Machine-learning estimates, not calculations

Task: estimate the ML-estimated r2SCAN+rVV10 result for Pm-3m PrHg(111) on P63/mmc Sc2O2S(0001) (remark: this method failed a lab check: work of separation).
Answer: work of separation 0.88 J/m²

Task: estimate the ML-estimated r2SCAN+rVV10 result for a triclinic HZO(001) [baddeleyite (001)]/orthorhombic K₂PtS₂(001) stack.
Answer: work of separation 0.5 J/m²

Q: What does ML-estimated r2SCAN+rVV10 give for a fcc gold(111)/tin selenide (111) [Cmcm] stack (remark: this method failed a lab check: work of separation)?
A: The work of separation is 0.98 J/m².

Q: What does ML-estimated r2SCAN+rVV10 give for a tetragonal molybdenum disilicide (001)/hexagonal yttrium diboride (11-20) stack?
A: The work of separation is 2.92 J/m².

Q: What does ML-estimated r2SCAN+rVV10 give for a hexagonal nickel arsenide (10-10)/hexagonal niobium nitride (10-12) stack?
A: The work of separation is 3.3 J/m².

Q: What does ML-estimated r2SCAN+rVV10 give for P6/mmm ThNi2(10-10) on Fm-3m PtIn2(111)?
A: The work of separation is 2.75 J/m².

Q: What does ML-estimated r2SCAN+rVV10 give for a rhombohedral PtTe(0001)/orthorhombic LaRh(010) stack?
A: The work of separation is 1.42 J/m².

Q: What does ML-estimated r2SCAN+rVV10 give for P63/mmc Re(10-10) on I4/mmm TiGa3(101)?
A: The work of separation is 4.19 J/m².

Task: estimate the ML-estimated r2SCAN+rVV10 result for a cubic Pd₁₃Te₃(111)/cubic gallium antimonide (111)B stack (remark: this method failed a lab check: work of separation).
Answer: work of separation 2.74 J/m²

Q: What does ML-estimated r2SCAN+rVV10 give for a cubic cobalt monosilicide (110)/tetragonal InGaSb₂(112) [zincblende (110)] stack (remark: this method failed a lab check: work of separation)?
A: The work of separation is 1.53 J/m².

Task: estimate the ML-estimated r2SCAN+rVV10 result for a cubic ZrMo₂(110)/cubic potassium oxide (110) stack (remark: this method failed a lab check: work of separation).
Answer: work of separation 2.17 J/m²

Task: estimate the ML-estimated r2SCAN+rVV10 result for a cubic SrMg(110)/tetragonal manganese(II) fluoride (100) stack (remark: this method failed a lab check: work of separation).
Answer: work of separation 2.12 J/m²

Task: estimate the ML-estimated r2SCAN+rVV10 result for a tetragonal Hf₅Te₄(100)/cubic sodium sulfide (110) stack (remark: this method failed a lab check: work of separation).
Answer: work of separation 0.31 J/m²

Task: estimate the ML-estimated r2SCAN+rVV10 result for magnesium oxide (001) (rock salt structure) covered by iridium(111) (remark: this method failed a lab check: a work of adhesion's change between two substrates).
Answer: work of separation 1 J/m²

Q: What does ML-estimated r2SCAN+rVV10 give for a L12 ScRh₃(100)/trigonal lanthanum oxysulfide (01-11) stack (remark: this method failed a lab check: work of separation)?
A: The work of separation is 1.71 J/m².

Q: What does ML-estimated r2SCAN+rVV10 give for scandium phosphate (100) (zircon structure) covered by nickel(001) (remark: this method failed a lab check: a work of adhesion's change between two substrates)?
A: The work of separation is 0.92 J/m².